{"formula": "Si0.69Sc0.16Al0.15O1.041N0.536 glass", "xc": "an ML model of a learned potential", "specific mass [g/cc]": 2.82}
{"formula": "(SiO2)0.817(Al2O3)0.059(TiO2)0.108(Sc2O3)0.016 glass", "xc": "an ML model of a learned potential", "specific mass [g/cc]": 2.29}
{"formula": "Al0.45Ge0.35Ta0.2O1.458N0.278 glass", "xc": "an ML model of a learned potential", "specific mass [g/cc]": 4.47}
{"formula": "amorphous Ta52Ga36La7Sc5 oxide", "xc": "an ML model of a learned potential", "specific mass [g/cc]": 6.00}
{"formula": "60Al2O3·20.8MgO·19.2SiO2 glass", "xc": "an ML model of a learned potential", "specific mass [g/cc]": 2.83}
{"formula": "amorphous As53Ga17Se30", "xc": "an ML model of a learned potential", "specific mass [g/cc]": 4.64}
{"formula": "Si6Sb22Te48Se24 glass", "xc": "an ML model of a learned potential", "specific mass [g/cc]": 5.32}
{"formula": "amorphous As65Y35 oxide", "xc": "an ML model of a learned potential", "specific mass [g/cc]": 4.22}